## BeGaAlAs2Se [P3m1, No. 156], (11-20) facet
ML-DFT (r2SCAN) results
VBM depth below vacuum: 5.51 eV

## HBiSnCl6 [P2/m, No. 10]
ML-hybrid DFT (HSE06) results
predicted electronic band gap: 3.69 eV

## BaMn(AsO4)2 [C2, No. 5]
ML-r2SCAN+U results
CBM effective mass: 13.3 m_0

## SrSb2O6 [P-31m], W on Sb's site
ML-DD-RSH-CAM results
remark: further charges may be stable
donor level (+1/0) above Ev: 4.78 eV